The room-temperature ML-estimated band gap of MoSr2BaS6 is 1.5 eV.

The ML-estimated band gap of Ba2FeCuPb2O6 takes the value 1.95 electron volts.